According to ML-r2SCAN, TaB on Si(111), with segregated Sn has an interface energy of 1.8 J m-2.

According to ML-DD-RSH-CAM, O on S's site in BS2 (space group P21/c) (remark: further charges may be stable) has a charge-state transition level (0/+1) referenced to the VBM of 0.3 eV.

According to an ML model of a dielectric-dependent hybrid+SOC, KNbO3/BaSnO3, strained to BaTiO3 (001) (remark: this method failed a lab check) has a valence-band offset (KNbO3 minus BaSnO3) of 0.6 eV.

At the ML-HSE06 level, SrMgTe2Pb4O12 (space group Pca2_1, orthorhombic) shows a formation energy from the elements of -1.5 eV per atom.

According to an ML model of the study of adsorption in HSE06 (starting from r²SCAN's structures), the (107) surface of U3Ni4Si4 (space group Immm) has a HSE06 adsorption energy of OH of -1.8 eV.

At the ML-r²SCAN+rVV10 with HSE06 band edges level, Re at the Mo position (Re_Mo) in MoS2 (space group P6_3/mmc, hexagonal) (in the growth that favours it most) (remark: further charges may be stable) shows a defect formation energy E^f for a mid-gap Fermi level of 0.7 eV.

According to ML-r2SCAN, Ni3In6Pb (space group Pmmn) has an intraband plasma frequency of 4.5 eV.

At the ML-G0W0 with spin-orbit coupling level, MoSr16Te7O40 (space group R3, rhombohedral) shows a predicted electronic band gap of 5.0 eV.